In place of calculations or measurements, all entries below give a machine-learned model's estimate of what the named method would yield. Some random noise has been added.

For reference, the estimated r2SCAN segregation energy (dopant energy at the best interface site minus that inside the semiconductor) for an extra W atom between lattice sites at the interface of Si(110) with an overlayer of Ti3Cu4 (relaxed from COD 1525233) (remark: an idealized interface) is about -3.2 eV.
The estimated r2SCAN result for the segregation energy of substitutional Sb at the interface that SiGe(001) forms with Cr (remark: an idealized interface) is about -0.9 eV.
The estimated r2SCAN functional places the best-site segregation energy (interface minus semiconductor interior) for Zn on the Si sublattice at the interface that Si(111) forms with Cr (bcc) (remark: an idealized interface) at -2.0 eV.
Note that the estimated r2SCAN interfacial segregation energy (energy at the preferred interface site, taking the semiconductor interior as zero) for Zn at a site normally held by Si where amorphous Y0.9Hf0.1O1.55 meets SiGe3(001) (remark: an idealized interface; a learned potential made the glass) is -0.74 eV.
When Ge on a host lattice site at an interface site in the YGa2/Si(001) stack (remark: an idealized interface) is treated with estimated r2SCAN, the interface segregation energy is -0.2 eV.
Going by estimated r2SCAN, the best-site segregation energy (interface minus semiconductor interior) for a single Sc interstitial where Ti2AlN (MAX phase) meets Si(110) (remark: an idealized interface) should be -2.3 eV.
If you need the segregation energy per atom (most stable interface position minus a position inside the semiconductor) for Au (fcc) on SiGe(001) with the Fe interstitial at the interface (remark: an idealized interface), estimated r2SCAN gives -0.68 eV.
We report the estimated r2SCAN segregation energy per dopant atom for a single W interstitial at the interface between Pt3Sn and Ge(110) (remark: an idealized interface) as -3.5 eV.
Within the estimated r2SCAN approximation, the bulk-to-interface transfer energy (dopant energy at the best interface site minus that in the semiconductor) for NiGe (MnP type) on Si(111) with Sn at a site normally held by Si at the interface (remark: an idealized interface) takes the value -0.5 eV.
We consider the Cl_i defect at the interface that SiGe(001) forms with Ca (fcc) (remark: an idealized interface), for which the estimated r2SCAN dopant segregation energy (positive if the dopant prefers the semiconductor interior to every interface site) is -6.5 eV.
With estimated r2SCAN, the interfacial segregation energy for Zr at an interstitial site at the buried interface of Zn-covered SiGe(110) (remark: an idealized interface) is about -2.41 eV.
The estimated r2SCAN value of the interfacial dopant segregation energy for the NbB/Si(111) heterointerface hosting interstitial Sc (remark: an idealized interface) is -2.3 eV.
Estimated r2SCAN puts the best-site segregation energy for a single B interstitial in the interfacial region of IrSi (MnP type)/SiGe(110) (remark: an idealized interface) at -2.64 eV.
Estimated r2SCAN puts the energy of segregation (dopant at the optimal interface site minus dopant in the semiconductor) for the Mo/Si(110) heterointerface hosting a single Zr interstitial (remark: an idealized interface) at -3.1 eV.
